Approximate values from a learned model for possibly hypothetical materials (not simulated directly):

crystal, symmetry, theory, bulk modulus [GPa]
NiMo2O6, C2, ML-r²SCAN+U, 148